Throughout this document, values are a machine-learned model's estimates of what the named functional would produce, not calculations or measurements. Some random noise has been added.

The estimated r2SCAN+rVV10 value of the work of separation (relaxed, with the impurity staying on whichever surface gives the lower energy) for the Rh(111)/TiSi(110) (FeB structure) junction incorporating B impurities at 8.1e14 cm⁻² (remark: this method has passed no lab check, and failed one on pairs that react) is 4.0 J/m².
For N-ended ε-Fe2N-type Ta2N(-12-11) coated with Sr(111), with C at 4.9 atoms per nm² at the boundary (remark: not checked against measurements), estimated r2SCAN gives the relaxed separation work as 1.6 J/m².
Estimated r2SCAN+rVV10 | NiAl(110)/Si-ended CoSi(111) (FeSi structure) with 10.6 O atoms per square nanometre between film and substrate (remark: this method has passed no lab check, and failed one on pairs that react) | relaxed work of separation | about 1.4 J/m2
With exchange and correlation described by estimated r2SCAN+rVV10, the interfacial work of separation for Y2O3(110) (bixbyite structure) coated with Ni(111), with Ti at an areal density of 11.4 nm^-2 at the boundary (remark: this method failed a lab check: a work of adhesion's change between two substrates) is about 2.4 J/m2.
For a layer of Pd(001) on a substrate of delafossite-type PtCoO2(01-12) with Cl at 0.44 monolayer coverage sandwiched between them (remark: not checked against measurements), we find the estimated r2SCAN relaxed adhesion energy (work per area to split the interface, minimized over which surface keeps the impurity) to be about 0.53 J/m².
Q: What is the estimated r2SCAN+rVV10 relaxed adhesion energy (work per area to split the interface, minimized over which surface keeps the impurity) for Y(0001) deposited over 0.92 ML of H on Ta-ended CuAl2-type Ta2B(001) (remark: this method has passed no lab check, and failed one on pairs that react)? A: about 2.79 J/m².
Q: What is the estimated r2SCAN+rVV10 interfacial work of separation for Cu3Au(111) on Al-ended 211 MAX-type Ti2AlN(0001) with P at 10.1 atoms per nm² where the two meet (remark: this method has passed no lab check, and failed one on pairs that react)? A: about 1.8 J/m2.
Estimated relaxed work of adhesion for the interface between Au(001) and LiYF4(112) (scheelite structure) containing C at 0.82 monolayer coverage (remark: not checked against measurements) (estimated r2SCAN): 0.03 J/m2.
For an interface holding 11.3 Zr atoms per square nanometre between Ni(111) and rock salt-type ZrN(110) (remark: this method has passed no lab check, and failed one on pairs that react), the estimated r2SCAN+rVV10 work of separation is 4.13 J/m2.
If you need the interfacial work of separation for Ru(0001)/baddeleyite-type HfO2(-111) with 11.5 atoms/nm² of N between film and substrate (remark: not checked against measurements), estimated r2SCAN gives 1.3 J/m².
Modelling the Rh(001)/HfO2(101) (tetragonal zirconia structure) interface with 11.9 Cl atoms per square nanometre (remark: this method failed a lab check: a work of adhesion's change between two substrates) with estimated r2SCAN+rVV10, one finds that the interfacial work of separation is about 0.4 J/m2.
The estimated r2SCAN+rVV10 number for the work of separation after relaxation of Ag(111) bonded to Ca-ended orthorhombic perovskite-type CaSnO3(010) with F at a dose of 7.5e14 cm^-2 in between (remark: this method failed a lab check: a work of adhesion's change between two substrates) is about 1.4 J/m².
Property: work of separation (relaxed, with the impurity staying on whichever surface gives the lower energy); system: the Mo(110)/Pd2Si(10-11) (Fe2P structure) stack with an amount of Mg equivalent to 2/3 ML between the layers (remark: not checked against measurements); estimated r2SCAN value: 2.3 J/m².
In the estimated r2SCAN description of WO2(100) (tugarinovite structure) covered first with a sheet density of 1.2e15 C atoms per cm² and then with CuAu(101) (remark: not checked against measurements), the relaxed work of separation (cost per unit area of detaching the film, with the impurity on the more favourable face) is 0.55 J/m2.
